# Neural-network predictions for possibly hypothetical materials

Compound & Symmetry & Case & Theory & Remark & Result \\
\hline
O3 Se2 Te2 & #5 & - & ML-DFT (r2SCAN) & - & predicted band gap E_g 1.2 eV \\
Cu2 Sr1 Zn2 & #139 & (100) slab & ML-DFT (r2SCAN) & - & WF 3.3 eV \\
amorphous SiO₂/HfO₂ stack with a layer of niobium oxide & - & - & ML-DFT (r2SCAN) & a learned potential made the glass; this method failed a lab check; the HfO2 is largely crystalline & threshold voltage shift -0.24 V \\
Be1 O1 & #186 & point defect Hᵢ & ML-r2SCAN with HSE06 band edges & further charges may be stable & (0/-1) CTL above the VBM 5.6 eV \\
In0.25Al0.75P/GaAs on ZnSe(001) & - & - & ML-HSE06 with spin–orbit coupling & this method failed a lab check & conduction band step from In₀.₂₅Al₀.₇₅P to GaAs 0.1 eV \\
BL TaMoI₄ & - & - & ML-r2SCAN+rVV10 & this method failed a lab check & work of separation W_sep 0.25 J/m2 \\
Li15 Na1 O8 & #160 & - & ML-HSE06 with spin-orbit coupling where it matters, over all directions & - & effective mass of electrons 0.6 m0 \\
Ag1 Al2 Y1 & #63 & - & ML-DFT (r2SCAN) & - & G 51 GPa \\
Co1 Ir1 Ni1 Ta1 & #47 & - & ML-DFT (r2SCAN) & - & predicted band gap E_g 0.0 eV \\
Cl4 Pt1 Rb2 & #123 & interstitial Rb diffusion, ion charge: 1, path: the easiest & ML-HSE06 on a learned potential's paths & - & migration energy barrier 0.5 eV \\
NiAl (110)/1L arsenene junction & - & - & ML-r2SCAN+rVV10 & - & rigid work of separation 1.1 J/m2 \\
BaCaSc2S5 & P4/mmm & (111) surface & ML-DFT (r2SCAN) & - & surface energy σ 0.5 J/m2 \\
F-43m GaSb (110)/F-43m CdSe (110) heterojunction & - & - & ML-r2SCAN+rVV10 with HSE06 band edges & - & valence band step from CdSe to GaSb 1.5 eV \\
VPt/AlGaN₂ (10-10) & - & - & ML-r2SCAN with HSE06 band edges & this method failed a lab check & E_c − E_F at the interface 1.8 eV \\
In2 S1 Se3 Zn1 & #1 & - & ML-hybrid DFT (HSE06) & - & predicted band gap E_g 2.0 eV \\
In0.6875Al0.1875Ga0.125As/Al0.5Ga0.5Sb on GaSb(110) & - & - & ML-HSE06 with spin–orbit coupling & this method failed a lab check & conduction band step from In₀.₆₈₇₅Al₀.₁₈₇₅Ga₀.₁₂₅As to Al₀.₅Ga₀.₅Sb 1.2 eV \\
amorphous SrO-doped Al₂O₃ (23 mol% SrO) & - & - & ML-r2SCAN+rVV10 & a learned potential made the glass & ΔE_f -3.3 eV atom⁻¹ \\
Ba1 O4 Rh2 & #59 & - & ML-DFT-PBEsol & - & ΔE_f -1.4 eV atom⁻¹ \\
ScY on an amorphous ZrO₂ substrate & - & - & ML-DFT (r2SCAN) & a learned potential made the glass; this method failed a lab check & effective work function 3.6 eV \\
ScPtSb & F-43m & Sb and Sc on each other's sites, charge: 0 & ML-DFT (r2SCAN) & - & antisite pair formation energy (nearby sites) 5.3 eV \\
As4 Si2 Sr3 & #15 & - & ML-r2SCAN+rVV10 & without LO-TO splitting & highest phonon wavenumber at q = 0 (without LO–TO splitting) 462 cm^-1 \\
Cmcm Ta₃N₅ (001)/R3m InSe (0001) heterojunction & - & - & ML-r2SCAN+rVV10 with HSE06 band edges & - & valence band step from InSe to Ta₃N₅ 0.7 eV \\
amorphous La₀.₇₉Al₀.₂₁O₁.₅ & - & - & ML-r2SCAN with HSE06's shift & a learned potential made the glass; this method failed a lab check & predicted optical band gap (Tauc) 5.1 eV \\
amorphous Si12As16Te72 & - & - & ML-hybrid DFT (HSE06) & a learned potential made the glass & predicted bandgap without tail states 1.4 eV \\
Na3V3Tc2Mo2O21 & P-3 & Na vacancy, in the growth that favours it most & ML-r2SCAN with HSE06 band edges & further charges may be stable & energy of defect formation with the Fermi level at the gap centre 0.9 eV \\
Ac2 Nd1 Np1 O8 & #10 & - & ML-DFT (r2SCAN) & - & effective mass of electrons 7 m0 \\
amorphous S₆₁Ge₂₉Sb₁₀ & - & - & ML-r2SCAN+rVV10 & a learned potential made the glass & density 3.3 g/cm^3 \\
amorphous SnO₂-ZnO-MgO-In₂O₃ (25.1 mol% ZnO, 18.8 mol% MgO and 4.7 mol% In₂O₃, balance SnO₂) & - & - & ML-r2SCAN+rVV10 & a learned potential made the glass & density 6.0 g/cm^3 \\
Co (0001)/1L GeSe junction & - & - & ML-r2SCAN+rVV10 with HSE06 band edges & this method failed a lab check & E_c − E_F at the interface 1.0 eV \\
Ge1 P4 Si1 Zn2 & #82 & point defect Mg_Ge & ML-hybrid DFT (HSE06) & further charges may be stable & (0/-1) CTL above the VBM 0.1 eV \\
Au1 In6 Sn2 & #8 & - & ML-DFT-PBEsol & - & ρ(300 K) 29 micro-ohm cm \\
amorphous TeO₂-TiO₂ (26 mol% TiO₂, balance TeO₂) & - & - & ML-hybrid DFT (HSE06) & a learned potential made the glass & predicted bandgap with tail states 3.4 eV \\